GeIrSe (space group P2₁), O substituting for Se; ML-r2SCAN with HSE06 band edges (remark: further charges may be stable); (0/-) thermodynamic transition level above the valence band edge 1.13 eV
BaHf₂F₁₀ (space group C2/c), O substituting for F; ML-HSE (remark: further charges may be stable); (0/-) thermodynamic transition level above the valence band edge 3.78 eV
Ga8As7P (space group F-43m), C on As's site; ML-r2SCAN with HSE06 band edges (remark: further charges may be stable); (0/-) thermodynamic transition level above the valence band edge 0.03 eV
Zn3InGaO6 (space group R3m), Li on Zn's site; ML-HSE (remark: further charges may be stable); (0/-) thermodynamic transition level above the valence band edge 0.47 eV
NaLa(SeO₄)₂ (space group P1̄), La-site vacancy; ML-HSE (remark: further charges may be stable); (0/-) thermodynamic transition level above the valence band edge 1.56 eV
Bi2TeO6 (space group P21/c), Sb on Te's site; ML-r2SCAN with HSE06 band edges (remark: further charges may be stable); (0/-) thermodynamic transition level above the valence band edge 1.19 eV
InSiSe₃ (space group R3̄), P substituting for Se; ML-r2SCAN+rVV10 with HSE06 band edges (remark: further charges may be stable); (0/-) thermodynamic transition level above the valence band edge 0.73 eV
BaCaS₄ (space group P4/nbm), As substituting for S; ML-HSE (remark: further charges may be stable); (0/-) thermodynamic transition level above the valence band edge 0.74 eV